Surrogate-model predictions

Task: estimate the surrogate r2SCAN result for diffusing Ru interstitials with charge 0 in rutile TiO2.
Answer: migration barrier 1.3 eV

Task: estimate the estimated HSE06 result for interstitial Al atoms, q = +1 in InGaAs2 (space group P-4m2) (ordered zinc-blende).
Answer: migration enthalpy 0.94 eV

Q: What does estimated r2SCAN give for interstitial Sn atoms in charge state +4 in GaP (zinc-blende)?
A: The migration barrier is 2.01 eV.

Q: What does ML-predicted r2SCAN give for interstitial P atoms, q = -1 in MoS2 (space group P63/mmc) (bulk 2H)?
A: The kinetic barrier to long-range diffusion is 0.98 eV.